Predictions of a model fitted to DFT:

Calculations on the (311) surface of Li2Sc2TiS6 [C2/m] with ML-r²SCAN yield a surface energy of 0.44 J/m2.
Calculations on the (011) surface of Mg2CdN2 [Pmma] with ML-r²SCAN yield a surface energy of 1.12 J/m2.
With ML-r²SCAN, we obtain for the (110) surface of Zn2SbN3 [Cmc21] a surface energy of 1.40 J/m2.
Calculations on the (201) facet of GaY6Cl19 [Pmma] with ML-r2SCAN+rVV10 yield a surface energy of 0.24 J/m2.